* In6Bi17MoO36 (P21/c): ML-r2SCAN B_0 67 GPa
* Y3NiZn3 (C2/m): ML-r2SCAN B_0 70 GPa
* CaBe3Ag4As4 (P32): ML-r2SCAN B_0 80 GPa
* RaLu2Te4 (Cmcm): ML-r2SCAN+rVV10 B_0 44.5 GPa